Estimates for ideal, clean interfaces

[ML-estimated r2SCAN+rVV10] Co(0001) in contact with FeB-structured HfSi(111) (remark: this method has passed no lab check, and failed one on pairs that react): interfacial cleavage energy = 3.6 J m-2
[ML-estimated r2SCAN+rVV10] film of marcasite-type NiSb2(010) on CrB-type TaB(010): work of separation (WoS) = 3.1 J m-2
[ML-estimated r2SCAN+rVV10] film of cubic Yb(100) on trigonal MgI2(0001) (remark: this method failed a lab check: work of separation): work of separation (WoS) = 0.3 J m-2
[ML-estimated r2SCAN+rVV10] film of tetragonal MoSi2(110) on MAX-phase V2GaC(0001): work of separation (WoS) = 5.2 J m-2
[ML-estimated r2SCAN+rVV10] Aem2 Bi2TeO5(100) on I4mm BaSrTi2O6(110) [perovskite (100)]: work of separation (WoS) = 1.2 J m-2
[ML-estimated r2SCAN+rVV10] film of orthorhombic NiGe(001) on cubic LiCl(100) (remark: this method failed a lab check: work of separation): work of separation (WoS) = 0.3 J m-2
[ML-estimated r2SCAN+rVV10] film of face-centered cubic Au(100) on trigonal Sc2C(01-11): work of separation (WoS) = 2.9 J m-2
[ML-estimated r2SCAN+rVV10] film of cubic MgAu(110) on CsCl-type YAg(111): work of separation (WoS) = 2.1 J m-2
[ML-estimated r2SCAN+rVV10] film of cubic SrO(100) on tetragonal ZnP2(001): work of separation (WoS) = 0.8 J m-2
[ML-estimated r2SCAN+rVV10] Cmcm CaAg(010) on Fm-3m YB12(111): work of separation (WoS) = 2.8 J m-2
[ML-estimated r2SCAN+rVV10] film of tetragonal Pd4Se(100) on rhombohedral InF3(01-12) (remark: this method failed a lab check: work of separation): work of separation (WoS) = 1 J m-2
[ML-estimated r2SCAN+rVV10] film of cubic VN(100) on monoclinic Ni3Sn4(001): work of separation (WoS) = 1.5 J m-2
[ML-estimated r2SCAN+rVV10] film of bct In(101) on MAX-phase Ti2GaN(0001): work of separation (WoS) = 3.1 J m-2
[ML-estimated r2SCAN+rVV10] film of cubic SrPd2(100) on orthorhombic CoGe2(111): work of separation (WoS) = 2.6 J m-2
[ML-estimated r2SCAN+rVV10] Pnma PtGe(001) on P-3m1 SrMg2N2(0001) (remark: this method failed a lab check: work of separation): work of separation (WoS) = 1.7 J m-2
[ML-estimated r2SCAN+rVV10] Pnma ScAlO3(100) on I23 Bi12SiO20(110): work of separation (WoS) = 1.2 J m-2
[ML-estimated r2SCAN+rVV10] P6/mmm YCu5(10-10) on Fm-3m NaF(100) (remark: this method failed a lab check: work of separation): work of separation (WoS) = 0.7 J m-2
[ML-estimated r2SCAN+rVV10] film of tetragonal Nb5Ge3(110) on rhombohedral KLaO2(10-14) (remark: this method failed a lab check: work of separation): work of separation (WoS) = 1.4 J m-2
[ML-estimated r2SCAN+rVV10] CuAu(101) in contact with Si-ended FeSi-structured CoSi(111) (remark: this method has passed no lab check, and failed one on pairs that react): interfacial cleavage energy = 2.9 J m-2
[ML-estimated r2SCAN+rVV10] film of hexagonal YSi2(10-11) on 3C-Ag(100): work of separation (WoS) = 1.7 J m-2
[ML-estimated r2SCAN+rVV10] film of orthorhombic NbB(001) on tetragonal WSi2(001): work of separation (WoS) = 4.3 J m-2
[ML-estimated r2SCAN+rVV10] film of tetragonal Ti4O5(100) on tetragonal TaRu(110): work of separation (WoS) = 3.8 J m-2
[ML-estimated r2SCAN+rVV10] film of face-centered cubic Au(110) on cubic ScPt3(111): work of separation (WoS) = 2.8 J m-2
[ML-estimated r2SCAN+rVV10] film of cubic perovskite KMgH3(100) on tetragonal BaTe3(001): work of separation (WoS) = 0.5 J m-2
[ML-estimated r2SCAN+rVV10] film of cubic Cu3NbSe4(100) on PbFCl-type NdSF(001): work of separation (WoS) = 0.8 J m-2
[ML-estimated r2SCAN+rVV10] film of orthorhombic RuGa2(111) on cubic YNiBi(110): work of separation (WoS) = 1.9 J m-2
[ML-estimated r2SCAN+rVV10] film of rhombohedral Ca2PI(10-14) on tetragonal MgF2(100): work of separation (WoS) = 0.5 J m-2
[ML-estimated r2SCAN+rVV10] Fm-3m Ac(111) on Pnma NiSi(001): work of separation (WoS) = 2.8 J m-2
[ML-estimated r2SCAN+rVV10] AgMg(110) in contact with tungsten carbide-structured MoC(10−11) (remark: this method has passed no lab check, and failed one on pairs that react): interfacial cleavage energy = 2.5 J m-2
[ML-estimated r2SCAN+rVV10] film of orthorhombic BaZnF4(010) on orthorhombic Sc2Te3(001): work of separation (WoS) = 0.7 J m-2
[ML-estimated r2SCAN+rVV10] Ir(111) in contact with SiC(110) (zinc blende type) (remark: this method failed its lab check): interfacial cleavage energy = 4.1 J m-2
[ML-estimated r2SCAN+rVV10] film of hexagonal Ti2AlC(0001) on CsCl-type ErMg(111): work of separation (WoS) = 3.1 J m-2